Wherever a method is named below, the value is a machine-learned estimate of what it would give, not a calculation or measurement. Some random noise has been added.

If you need the relaxed film-substrate work of separation for a film of Bi(0001) on anti-rutile-type Ti2N(101) with 3/4 ML of Cl at the interface (remark: this method has passed no lab check, and failed one on pairs that react), ML-estimated r2SCAN+rVV10 gives 0.4 J/m2.
Note that the ML-estimated HSE06 complex binding energy (sum of the two neutral formation energies minus that of the neutral pair) for the nearest-neighbour configuration of Zn at an interstitial site and interstitial W in ZnS (F-43m) is 1.35 eV.
As for the 1NN complex of the C_O substitutional defect with an interstitial Li atom in rutile GeO2 (remark: all defects neutral), the pair binding energy with ML-estimated HSE06 comes out at 2.0 eV.
The ML-estimated HSE06 value of the neutral binding energy (referenced to the two isolated neutral defects, positive if pairing is favoured) for the nearest-neighbour configuration of Mo occupying one Ga site and interstitial W in zinc-blende GaSb is 2.17 eV.
Property: work of separation after relaxation; system: the Ag(001)/TaN(10-10) (tungsten carbide structure) interface after the addition of 6.5e14 H atoms per square centimetre (remark: this method has passed no lab check, and failed one on pairs that react); ML-estimated r2SCAN+rVV10 value: 0.8 J/m2.
As for substitutional Sb on the P site as a nearest neighbour of the C_i defect in GaP (remark: all defects neutral), the pair binding energy with ML-estimated HSE06 comes out at about 0.17 eV.
The dopant segregation energy (positive if the dopant prefers the semiconductor interior to every interface site) that ML-estimated r2SCAN assigns to one Be atom in place of a host Si atom at the interface of Lu on Si(001) (remark: an idealized interface) is about -2.1 eV.
The ML-estimated r2SCAN functional places the relaxed separation work (lower of the values for leaving the impurity on the film or on the substrate) for TeO2(101) (paratellurite structure) covered first with 11.6 atoms/nm² of B and then with Ti(0001) (remark: not checked against measurements) at 3.1 J/m2.
